Machine-learning estimates, not calculations

surrogate r2SCAN+rVV10 gives an AgMg (110) coating on tantalum nitride (110) (rock salt type) (remark: this method has passed no lab check, and failed one on pairs that react) a work of separation of 2.76 J/m².
surrogate r2SCAN+rVV10 gives a vanadium (110) coating on Y-terminated aluminium diboride-structured yttrium diboride (0001) (remark: this method has passed no lab check, and failed one on pairs that react) a work of separation of 3 J/m².